# Neural-network predictions for possibly hypothetical materials (not simulated directly)

Within ML-r2SCAN, trigonal AcFeSeO6 in P312, trigonal is found to have a mh* (∥ c) of 8 m0.
orthorhombic ordered Cs0.5K1.5Se in Pmc2_1, orthorhombic was studied in ML-r²SCAN+rVV10, where its mh* (∥ c) equals 4 m0.
orthorhombic Mg2SrWN4 (magnesium strontium tungsten nitride) in Pmmn, orthorhombic was studied in ML-r2SCAN, where its mh* (∥ c) equals 2.9 m0.
Within ML-r2SCAN, YPaS4 in I41/amd is found to have a mh* (∥ c) of 0.9 m0.
Within ML-r²SCAN+rVV10, trigonal RbCaSbBr6 in P312, trigonal is found to have a mh* (∥ c) of 8 m0.
tetragonal FrBe4As3 (francium beryllium arsenide) in P4/mmm, tetragonal was studied in ML-r2SCAN, where its mh* (∥ c) equals 4 m0.
Within ML-r2SCAN, hexagonal BaYbGe4N7 in P6_3mc, hexagonal is found to have a mh* (∥ c) of 2.5 m0.
Within ML-r²SCAN+rVV10, monoclinic GeNbSbO5 in P2_1/c, monoclinic is found to have a mh* (∥ c) of 2.3 m0.
Within ML-r²SCAN+U, Cs14Ti7V3O5F38 in Pmmm is found to have a mh* (∥ c) of 25 m0.
monoclinic BaAl2Cl8 (barium aluminum chloride) in P2/c, monoclinic was studied in ML-r²SCAN+rVV10, where its mh* (∥ c) equals 6 m0.
Within ML-r2SCAN, NASICON-type TlTi2(PO4)3 is found to have a mh* (∥ c) of 3 m0.
Within ML-r²SCAN+rVV10, TeS2 in Pbcn is found to have a mh* (∥ c) of 0.6 m0.
Rb2NaAs in P63/mmc was studied in ML-r²SCAN+rVV10, where its mh* (∥ c) equals 5 m0.
Within ML-r2SCAN, rhombohedral Na4HfSn3S10 (sodium hafnium tin sulfide) in R-3m, rhombohedral is found to have a mh* (∥ c) of 8 m0.
NaIBr in I4/mmm was studied in ML-r²SCAN+rVV10, where its mh* (∥ c) equals 1.5 m0.
orthorhombic CaYCsS3 (calcium yttrium cesium sulfide) in Cmcm, orthorhombic was studied in ML-r2SCAN, where its mh* (∥ c) equals 1.7 m0.
monoclinic Rb2TiF8 (rubidium titanium fluoride) in C2/m, monoclinic was studied in ML-r2SCAN, where its mh* (∥ c) equals 9 m0.
Within ML-r2SCAN, orthorhombic SrGa4O7 (strontium gallium oxide) in Pmn2_1, orthorhombic is found to have a mh* (∥ c) of 4 m0.
orthorhombic InBiPbS4 (indium bismuth lead sulfide) in Amm2, orthorhombic was studied in ML-r²SCAN+rVV10, where its mh* (∥ c) equals 1.0 m0.
Within ML-r2SCAN, BiAlF6 in P-31c is found to have a mh* (∥ c) of 2.0 m0.
K4TeCuSb2 in R-3m was studied in ML-r²SCAN+rVV10, where its mh* (∥ c) equals 3 m0.
triclinic CsRb4Ge3Bi3Br20 in P-1, triclinic was studied in ML-r²SCAN+rVV10, where its mh* (∥ c) equals 1.2 m0.
Within ML-r²SCAN+rVV10, rhombohedral Na2CeI6 (sodium cerium iodide) in R-3, rhombohedral is found to have a mh* (∥ c) of 2.3 m0.
rhombohedral Co5KO8 (cobalt potassium oxide) in R-3m, rhombohedral was studied in ML-r²SCAN+U, where its mh* (∥ c) equals 9 m0.
orthorhombic InSnF3 (indium tin fluoride) in Cmcm, orthorhombic was studied in ML-r²SCAN+rVV10, where its mh* (∥ c) equals 0.8 m0.
trigonal FrIn3As3Se2O2 in P-3m1, trigonal was studied in ML-r²SCAN+rVV10, where its mh* (∥ c) equals 6 m0.
tetragonal CaSc2F8 (calcium scandium fluoride) in I-42m, tetragonal was studied in ML-r2SCAN, where its mh* (∥ c) equals 8 m0.
triclinic K2Np3ZnSnTe3O20 in P-1, triclinic was studied in ML-r²SCAN+U, where its mh* (∥ c) equals 23 m0.
Within ML-r2SCAN, orthorhombic ordered Hf0.5Ti0.5Se2 in P2_12_12, orthorhombic is found to have a mh* (∥ c) of 1.5 m0.
orthorhombic BaH2 (barium hydride) in Pnma, orthorhombic was studied in ML-r2SCAN, where its mh* (∥ c) equals 1.7 m0.
orthorhombic CsMnScSe3 (cesium manganese scandium selenide) in Cmcm, orthorhombic was studied in ML-r²SCAN+rVV10, where its mh* (∥ c) equals 3 m0.
Within ML-r²SCAN+rVV10, C2HNa5N4 in P4/ncc is found to have a mh* (∥ c) of 6 m0.